This document contains no calculations or measurements, only machine-learned estimates of what each named method would give. Some random noise has been added.

The value we adopt for the ML-HSE06 sequential binding energy (energy with which the preformed neutral cluster holds one further neutral interstitial) of the defect in Ge made by adding the Mo_i defect to a monovacancy with two In substituted in its first shell is about 1.7 eV.
The relaxed separation work for a film of Rh (001) on ThO2 (111) with 1.3e15 atoms/cm² of fluorine at the interface (remark: not checked against measurements), according to ML-r²SCAN, is 1.09 J m⁻².
Going by ML-r²SCAN, the work of separation (relaxed, with the impurity staying on whichever surface gives the lower energy) for Sb (0001) on Nb-terminated NbB2 (0001) with a sheet density of 8.3e14 manganese atoms per cm² where the two meet (remark: not checked against measurements) should be 2.8 J m⁻².
In this work, the binding energy (positive if they attract) (between neutral defects) for a vacancy of O next to Si on O's site in wurtzite BeO (P63mc) at the ML-HSE06 level is 2.6 eV.
Checked the ML-r²SCAN+rVV10 relaxed separation energy per unit area for a layer of Sn (100) on a substrate of HfSi2 (111) with hydrogen at 0.25 monolayer coverage sandwiched between them (remark: this method has passed no lab check, and failed one on pairs that react) and got 1.17 J m⁻².
With ML-r²SCAN, the film-substrate work of separation (including relaxation, with the impurity remaining on the surface where it is more stable) for the Ag (001)/Mo2C (111) boundary decorated with a sheet density of 3.1e14 hydrogen atoms per cm² (remark: not checked against measurements) is about 2.0 J m⁻².
For reference, the ML-r²SCAN segregation energy per atom (most stable interface position minus a position inside the semiconductor) for an extra carbon atom between lattice sites located at the Ge (110)/CoSi2 boundary (remark: an idealized interface) is -1.5 eV.
Method: ML-r²SCAN; property: segregation energy per atom (most stable interface position minus a position inside the semiconductor); structure: the Cr_i defect at the Si (001) face beneath a layer of amorphous Y0.8Al0.2O1.5 (remark: an idealized interface; a learned potential made the glass); value: -0.2 eV.
The ML-HSE06 number for the overall cluster binding energy (all species neutral, positive when more stable than the fully separated parts) of the vacancy-dopant cluster SeNV in Ge is 4.3 eV.
